| formula | symmetry | method | plasmonic quality factor −ε_1/ε_2 at 633 nm |
|---|---|---|---|
| monoclinic In₂Zn₄Sc₃ | #12 | ML-r2SCAN | 0.16 |
| tetragonal Ga₂La₄C | #139 | ML-r2SCAN | 0.03 |
| Os2RuSe2S | C2/m | ML-r2SCAN+rVV10 | 0.02 |
| monoclinic Au₃PtZn₇Cl | #12 | ML-r2SCAN | 0.52 |
| orthorhombic Pd₅LaGe₃ | #63 | ML-r2SCAN | 0.19 |
| tetragonal Pd₁₄GeTe | #123 | ML-r2SCAN | 0.53 |
| monoclinic ZnNi₈Sb₂ | #12 | ML-r2SCAN | 0.40 |
| orthorhombic SrCs₆Te₉C₃₅ | #47 | ML-r2SCAN+rVV10 | 0.12 |
| tetragonal GaCo₄Be₃ | #123 | ML-r2SCAN | 0.06 |
| NiCuBi2 | P-3m1 | ML-r2SCAN | 0.56 |
| tetragonal BiSc₄Hf₄S₄ | #123 | ML-r2SCAN+rVV10 | 0.11 |
| rhombohedral AlSnSrBa | #160 | ML-r2SCAN | 0.03 |
| La2Ag2SnSi | P4/mmm | ML-r2SCAN | 0.00 |
| monoclinic Pb₈NbMg₂ | #12 | ML-r2SCAN | 0.30 |
| orthorhombic Au₁₉Tl₃Nb₁₂Na₂K₄ | #44 | ML-r2SCAN | 0.08 |
| tetragonal GaIr₄Sr₂Si₃ | #115 | ML-r2SCAN | 0.20 |
| triclinic Hf₈Sb | #2 | ML-r2SCAN | 0.05 |
| orthorhombic HgLa₇Te₉ | #44 | ML-r2SCAN+rVV10 | 0.00 |
| orthorhombic Ir₂YGe₃ | #63 | ML-r2SCAN | 0.01 |
| tetragonal Au₄₉Sn₂₁Ag₄Fe₅ | #108 | ML-r2SCAN | 0.70 |
| Pd4In | I4/mmm | ML-r2SCAN | 0.47 |
| PdFe4P2 | P42/mnm | ML-r2SCAN | 0.09 |
| trigonal Co₂ZnAu₂Sr | #164 | ML-r2SCAN | 0.25 |
| hexagonal Ir₄LaB | #191 | ML-r2SCAN | 0.22 |